Surrogate-model predictions

Crystal; Symmetry; Case; Functional; Result
ZnSe; F-43m; C migration by the interstitial mechanism, zinc-blende, charge +2; ML-r2SCAN; migration barrier 0.99 eV
wurtzite GaN; -; nearest-neighbor pair of Ti substituting for Ga and a Ti_Ga substitution; ML-estimated HSE06; complex binding energy for total charge 0 0.34 eV